Properties predicted by machine learning for materials that may not exist:

compound, symmetry, system, theory, remark, result
a-LaO1.29N0.14 deposited on 3C-SiC, -, -, ML-r2SCAN with hybrid band edges, a learned potential made the glass; this method failed a lab check, conduction band offset (La1O1.29N0.14 relative to 3C-SiC) 2.02 eV
Ba4Sc10Ti8N15, C2, (103) face, ML-DFT-r2SCAN, -, γ_surf 1.07 J m⁻²
"non-crystalline BaSiAlON (25.4 at.% Ba, 14.5 at.% Si, 3.9 at.% Al, 47.7 at.% O and 8.4 at.% N)", -, -, ML-r2SCAN+rVV10, a learned potential made the glass, Young's modulus E 56 GPa
2L-PdS2, -, -, ML-r2SCAN+rVV10, this method failed a lab check, work of adhesion (Wad) 0.400 J m⁻²